Properties predicted by machine learning for possibly hypothetical materials (not simulated directly):

Crystal, Functional, Remark, Electron barrier [eV]
Nb0.7Hf0.3O2.35/GaN, ML-r2SCAN with hybrid band edges, a learned potential made the glass; this method failed a lab check, 0.93